crystal  space group  theory  remark  result
K2PbUSe4  P2/m  ML-r2SCAN+rVV10  -  estimated electronic band gap 0.66 eV
NaPt4S8  R-3m, rhombohedral  ML-DFT-r2SCAN  -  elastic shear modulus 16.3 GPa
a-SiO2-La2O3-Al2O3 (molar ratio 92.5:4.3:3.2)  -  ML-DFT-HSE06  a learned potential made the glass  estimated band gap Eg including band-tail states 5.96 eV
MnV8Fe2HgO24  Cc, monoclinic  ML-r2SCAN+U  -  bulk modulus B 57 GPa